NaHf3O8 in P2_1/c / ML-DFT (r2SCAN) / electron DOS effective mass 8.0 mₑ
Ba3ZnPu2O9 in P-43m / ML-DFT (r2SCAN) / electron DOS effective mass 21.0 mₑ
Pb5V3O12Br in P63/m / ML-DFT (r2SCAN) / electron DOS effective mass 6.0 mₑ
LiTlHgSe2 in I4mm / ML-r2SCAN+rVV10 / electron DOS effective mass 0.59 mₑ
Cs2KCeI6 in Fm-3m / ML-r2SCAN+U / electron DOS effective mass 23.5 mₑ
KNaUCl6 in I-4 / ML-r2SCAN+U / electron DOS effective mass 17.3 mₑ
AgNbWO6 in P-31c / ML-DFT (r2SCAN) / electron DOS effective mass 3.7 mₑ
Rb3Hg2ZnCl9 in P-3m1 / ML-DFT (r2SCAN) / electron DOS effective mass 0.264 mₑ
Sr4TlO(PO4)3 in P21/m / ML-DFT (r2SCAN) / electron DOS effective mass 0.97 mₑ
RuVP2O7 in C2 / ML-r2SCAN+U / electron DOS effective mass 5.8 mₑ
Mg2Zr3O8 in P6_3mc / ML-DFT (r2SCAN) / electron DOS effective mass 2.8 mₑ
Cs3Na3Cl2O10 in Cmcm / ML-DFT (r2SCAN) / electron DOS effective mass 0.60 mₑ
CuRhSnS4 in Imma / ML-r2SCAN+rVV10 / electron DOS effective mass 0.78 mₑ
Cs7KPu4Br16F8 in C2 / ML-r2SCAN+rVV10 / electron DOS effective mass 16.4 mₑ
CuNbSe3 in Pnma / ML-DFT (r2SCAN) / electron DOS effective mass 3.3 mₑ
Ba5Ca6ZnAs2O17 in P21 / ML-DFT (r2SCAN) / electron DOS effective mass 0.52 mₑ
Y2MnGe4Se12 in Cmme / ML-r2SCAN+U / electron DOS effective mass 1.40 mₑ
As11H12Se2S3 in P1 / ML-r2SCAN+rVV10 / electron DOS effective mass 1.97 mₑ
Li2SiOS2 in Cmc2_1 / ML-DFT (r2SCAN) / electron DOS effective mass 0.99 mₑ
Al2Ge2Se5 in C2/m / ML-r2SCAN+rVV10 / electron DOS effective mass 0.81 mₑ
KBeScCl6 in C2 / ML-r2SCAN+U+rVV10 / electron DOS effective mass 16.8 mₑ
ZnSrPtO4 in Imma / ML-r2SCAN+U / electron DOS effective mass 1.02 mₑ
Na6CoBr6Cl2 in R-3m / ML-r2SCAN+U+rVV10 / electron DOS effective mass 18.4 mₑ
C14H14CdN4Si2 in P21/c / ML-r2SCAN+rVV10 / electron DOS effective mass 6.4 mₑ
C16H13Cl2F3Se in P2_1/c / ML-r2SCAN+rVV10 / electron DOS effective mass 6.5 mₑ
Mg3Al7Fe4O22 in C2 / ML-DFT (r2SCAN) / electron DOS effective mass 7.5 mₑ
Tl2Nb2(LiP5O16)(PO4)2 in P2_1/m / ML-DFT (r2SCAN) / electron DOS effective mass 6.5 mₑ
K2Zn(SeO3)2 in R-3m / ML-DFT (r2SCAN) / electron DOS effective mass 1.56 mₑ
RbSbS3 in P-1 / ML-r2SCAN+rVV10 / electron DOS effective mass 1.54 mₑ
AcTc2O8Cl in P-3m1 / ML-DFT (r2SCAN) / electron DOS effective mass 4.8 mₑ
Ra2FeYO6 in P2_1/c / ML-r2SCAN+U / electron DOS effective mass 2.8 mₑ
TlSb3S6 in P2_1/m / ML-r2SCAN+rVV10 / electron DOS effective mass 1.07 mₑ